Estimates only: a machine-learned model predicted what each named method would give, and no value below is a calculation or measurement. Some random noise has been added.

[estimated r2SCAN+rVV10] The relaxed work of separation (impurity left on the energetically preferred surface) for the Sb(0001)/Zr-ended ZrB2(0001) (aluminium diboride structure) interface with 1.71 ML of F (remark: this method has passed no lab check, and failed one on pairs that react) is about 0.3 J/m².
Estimated interfacial work of separation for the Sb(0001)/bixbyite-type Sc2O3(110) boundary decorated with N at a dose of 4.4e14 cm^-2 (remark: not checked against measurements) (estimated r2SCAN): 0.0 J/m2.
With estimated r2SCAN, the relaxed separation work for Co2Si-type Ni2Si(210) covered first with 4.8 Ti atoms per square nanometre and then with In(101) (remark: not checked against measurements) is about 2.1 J/m2.
[estimated r2SCAN+rVV10] The relaxed interfacial work of separation for W(110)/rock salt-type TaN(001) with 2.1e14 N atoms per square centimetre between film and substrate (remark: this method has passed no lab check, and failed one on pairs that react) is about 3.7 J/m².
Going by estimated r2SCAN+rVV10, the film-substrate work of separation (including relaxation, with the impurity remaining on the surface where it is more stable) for BeO(11-20) (wurtzite structure) covered first with P impurities at 6.2e14 cm⁻² and then with Os(0001) (remark: this method failed a lab check: a work of adhesion's change between two substrates) should be 0.4 J/m².
For Co(0001) in contact with Ta3N5(011) (pseudobrookite structure) across an interface containing B at an areal density of 14.3 nm^-2 (remark: this method failed its lab check), the relaxed separation work (lower of the values for leaving the impurity on the film or on the substrate) at the estimated r2SCAN+rVV10 level of theory is 1.9 J/m2.
The estimated r2SCAN data give the interfacial work of separation for Ru(0001) on ε-TaN-type TaN(11-20) with 9.6 Zr atoms per square nanometre between them (remark: not checked against measurements) as 3.1 J/m².
Our estimated r2SCAN+rVV10 estimate of the relaxed separation energy per unit area for Pt(001) deposited over an amount of Al equivalent to 0.47 ML on paratellurite-type TeO2(101) (remark: this method failed a lab check: a work of adhesion's change between two substrates) is about 3.0 J/m2.
The estimated r2SCAN+rVV10 value of the relaxed separation energy per unit area for the TiN(001)/baddeleyite-type HfO2(111) interface after the addition of O at a coverage of 0.42 ML (remark: this method failed a lab check: a work of adhesion's change between two substrates) is about 1.3 J/m².
